A fitted model's guesses for known or invented materials:

Compound; Symmetry; Case; Theory; ΔE_f [eV]
Sn2GeO4; P2_1, #4; neutral germanium vacancy, germanium chemical potential at its upper limit; ML-r²SCAN; 4.73